Learned estimates of DFT results for materials that may not exist:

ML-hybrid DFT (HSE06) run on TlCo2BP2O10(100) in P21/m, from the bulk band edges finished: valence band maximum below the vacuum level = 7.66 eV
ML-DFT (r2SCAN) run on Ca3Zn11 in Immm finished: predicted Eg = 0.00 eV
ML-r2SCAN+rVV10 run on cubic scandium fluoride (110)/tetragonal bismuth oxyselenide (103) stack (remark: this method failed a lab check) finished: ideal work of separation (W_sep) = 0.91 J/m2
ML-DFT (r2SCAN) run on Sc2Pt2Hf3 in C2/m finished: ħω_p = 2.58 eV
ML-r2SCAN and r2SCAN+rVV10 run on Zr2(PO4)2(SO4) in P-1 finished: optical dielectric constant = 2.81
ML-hybrid DFT (HSE06) run on BP(100) in Pa-3, from the bulk band edges finished: valence band maximum below the vacuum level = 5.65 eV
ML-r2SCAN+rVV10 run on NbVSe4 in P-6m2 finished: ΔHf = -0.91 eV/atom
an ML model of a dielectric-dependent hybrid+SOC run on KTaO3/SrHfO3 on BiScO3(001) (remark: this method failed a lab check) finished: valence-band edge of KTaO3 above that of SrHfO3 = 0.36 eV
ML-r2SCAN with HSE06 band edges run on CuNdO2 in I-42d, O-site N (N_{O}), at the allowed chemical potentials that minimize its formation energy (remark: further charges may be stable) finished: defect formation energy at mid-gap = 3.34 eV
ML-r2SCAN+rVV10 run on glassy In-Si-Ti-O-N (cation ratio In:Si:Ti = 69:17:14, N/(N+O) = 0.5) (remark: a learned potential made the glass) finished: mass density (ρ) = 5.91 g/cm3
ML-r2SCAN+rVV10 with HSE06 band edges run on rhombohedral barium hexafluoronickelate(IV) (11-20)/orthorhombic zinc orthostannate (101) [spinel (111)] heterojunction finished: valence-band edge of BaNiF6 above that of Zn2SnO4 = -2.68 eV
ML-r2SCAN+rVV10 run on Tl2HgGeTe4 in I-42m finished: K0 = 26.9 GPa
ML-r2SCAN, quasi-harmonic to first order run on YRuGe in P4/mbm finished: mean linear thermal expansion coefficient at 300 K from r2SCAN = 9.2 ppm/°C
ML-r2SCAN+rVV10 run on P63/mmc Co(0001) on C2/m CoGe(001), fit 3 (remark: this method failed a lab check) finished: ideal work of separation (W_sep) = 3.90 J/m2
ML-r2SCAN+D3 run on glassy Ge–As–Se–S (23 at.% Ge, 33 at.% As, 33 at.% Se and 11 at.% S) (remark: a learned potential made the glass) finished: formation energy = -0.06 eV/atom
ML-r2SCAN+U+rVV10 run on La2W4O15 in P-1 finished: shear modulus μ = 34.6 GPa
ML-r2SCAN and r2SCAN+rVV10 run on La3Tl7In4Br15Cl5 in P21 finished: static dielectric constant κ = 17.6
ML-DFT (r2SCAN) run on Pt3Mg/a-Al2O3 (remark: a learned potential made the glass; this method failed a lab check) finished: effective metal work function = 4.50 eV
ML-DFT (r2SCAN) run on Na4Al3Ge3O12Br in R-3m finished: conduction-band effective mass = 0.46 m_0
ML-DFT (r2SCAN) run on Li2Ca6Mn4B3H40 in C2/m finished: shear modulus μ = 28.4 GPa
ML-r2SCAN+rVV10 run on cobalt disilicide (110)/1L WSSe (Se side down) contact finished: energy per unit area to separate the interface into unrelaxed slabs = 0.45 J/m2
ML-r2SCAN+rVV10 run on amorphous Ta79Cr11Zr10 oxide (remark: a learned potential made the glass) finished: mass density (ρ) = 7.01 g/cm3
ML-r2SCAN+rVV10 run on AsOF3 in Cmcm, T/K = 300 finished: isotope-pure lattice thermal conductivity (LTC) = 3.8 W/mK
ML-r2SCAN+rVV10 with HSE06 band edges run on NiO in P4/nmm, O vacancy (V_{O}), at the allowed chemical potentials that minimize its formation energy (remark: further charges may be stable) finished: defect formation energy at mid-gap = 1.75 eV
ML-DFT (r2SCAN) run on Ti3WC4 in Pm-3m finished: bulk resistivity at room temperature = 23.4 μΩ cm
ML-r2SCAN+rVV10 run on palladium(001) coating on Ti-terminated 211 MAX-type titanium tin carbide (0001) (remark: this method failed a lab check) finished: separation work = 5.77 J/m2
ML-r2SCAN with hybrid band edges run on a-Si0.7N0.3O2.15/gallium nitride gate stack (remark: a learned potential made the glass; this method failed a lab check) finished: CBO (Si0.7N0.3O2.15 minus GaN) = 3.24 eV
ML-DFT (r2SCAN) run on Ga in W at 550 K finished: grain-boundary segregation free energy ΔG_seg = -1.01 eV
ML-r2SCAN+rVV10 run on cubic strontium telluride (100)/monoclinic CuAl(001) stack (remark: this method failed a lab check) finished: ideal work of separation (W_sep) = 1.03 J/m2
ML-r2SCAN+rVV10 with HSE06 band edges run on L12 NbIr3(110)/perovskite praseodymium scandate (100) contact (remark: this method failed a lab check; 4f levels left out) finished: n-type Schottky barrier = 2.50 eV
ML-DFT (r2SCAN) run on ordered LiGaTe0.5S1.5 in C2, neutral Li vacancy (V_{Li}), Li-rich finished: formation enthalpy = 3.42 eV
ML-DFT (r2SCAN) run on Pb2TeN2 in P63/mmc finished: predicted Eg = 0.00 eV